# Estimates from a network trained on simulations

We ran ML-r2SCAN on a neutral carbon vacancy defect (VC) in Ti2BC in Cmcm (C-rich) and found that its defect formation energy is 2.09 eV.
We ran ML-r2SCAN on a neutral cobalt vacancy defect (VCo) in NdCoSe in C2/m (Co-rich) and found that its defect formation energy is -0.24 eV.
When a neutral oxygen vacancy defect (VO) in calcium pyroborate in Pnma (O-rich) is calculated with ML-r2SCAN+U, the defect formation energy is 6.30 eV.
When a neutral manganese vacancy defect (VMn) in MnIr2Ga4 in R-3m (Mn-rich) is calculated with ML-r2SCAN, the defect formation energy is 0.60 eV.
When a neutral oxygen vacancy defect (VO) in AlLi2AsO6 in R3 (O-rich) is calculated with ML-r2SCAN, the defect formation energy is 1.18 eV.
We ran ML-r2SCAN on a neutral gold vacancy defect (VAu) in Sr3Au3Ga in C2/m (Au-rich) and found that its defect formation energy is 1.46 eV.
We ran ML-r2SCAN on a neutral oxygen vacancy defect (VO) in Zr6CO2N3 in C2/m (O-rich) and found that its defect formation energy is 5.16 eV.
When a neutral bismuth vacancy defect (VBi) in Bi2CrRhO6 in R3 (Bi-rich) is calculated with ML-r2SCAN, the defect formation energy is 3.04 eV.
We ran ML-r2SCAN on a neutral K vacancy in Cs4KCuO3 in Immm (K-rich) and found that its defect formation energy is 1.45 eV.
We ran ML-r2SCAN on a neutral silver vacancy defect (VAg) in Ag21W11Se4Te40 in P1 (Ag-rich) and found that its defect formation energy is 0.60 eV.
When a neutral arsenic vacancy defect (VAs) in RbBaAs in F-43m (As-rich) is calculated with ML-r2SCAN, the defect formation energy is 3.41 eV.
We ran ML-r2SCAN on a neutral In vacancy in Ba2Sr4In7Pd5 in Cmc21 (In-rich) and found that its defect formation energy is 1.35 eV.
When a neutral Au vacancy in Y3Au in Pnma (Au-rich) is calculated with ML-r2SCAN, the defect formation energy is 2.86 eV.
We ran ML-r2SCAN on a neutral zinc vacancy defect (VZn) in Nb3Mn8Zn in Cm (Zn-rich) and found that its defect formation energy is 2.22 eV.
When a neutral lanthanum vacancy defect (VLa) in LaNi6Zn6 in Immm (La-rich) is calculated with ML-r2SCAN, the defect formation energy is 3.21 eV.
We ran ML-r2SCAN on a neutral gold vacancy defect (VAu) in AuSn2 in P2_1/c (Au-rich) and found that its defect formation energy is 1.12 eV.